Estimated by a model fitted to DFT

6H SiC(0001)B on GaN(0001)A [P6_3mc] | estimated r2SCAN+rVV10 | work of separation: 6.28 J/m²